Machine-learning estimates, not calculations

crystal, symmetry, case, functional, remark, result
theta-Al2O3, C2/m, Mo on Al's site next to interstitial Fe, estimated DFT-HSE06, shallow levels aren't counted, double donor level (2+/+) below Ec 3.77 eV
ZrSiO4, I41/amd, "Ga migration by the interstitial mechanism, zircon-type, charge +3", ML-estimated DFT-r2SCAN, -, migration barrier 0.31 eV
wurtzite GaN, "P63mc, no. 186", Si–W defect pair (Si_N–W_Ga), ML-predicted DFT-HSE06, -, pair binding energy for Si_N′ + W_Ga^•• -> (Si_N–W_Ga)^• (> 0 is attractive) 1.96 eV
4H-SiC, P63mc, Se on C's site next to Si on C's site, ML-DFT-HSE06, shallow levels aren't counted, double donor level (2+/+) above Ev 2.48 eV
wurtzite BeO, P63mc, N on O's site next to interstitial H, surrogate DFT-HSE06, -, pair binding energy for N_O′ + H_i^• -> (N_O–H_i)^× (> 0 is attractive) 3.11 eV
2H-MoS2, P63/mmc, Ga on Mo's site next to P on S's site, ML-DFT-HSE06, -, pair binding energy for Ga_Mo^× + P_S′ + h⁺ -> (Ga_Mo–P_S)^× (> 0 is attractive) 0.87 eV
α-quartz SiO2, P3221, vacancy of Si next to interstitial Na, ML-estimated DFT-HSE06, -, pair binding energy for Vac_Si′′′ + Na_i^• -> (Vac_Si–Na_i)′′ (> 0 is attractive) 4.91 eV
Si2N2O, Cmc21, In on Si's site next to interstitial Li, surrogate DFT-HSE06, shallow levels aren't counted, donor level (+/0) above Ev 0.24 eV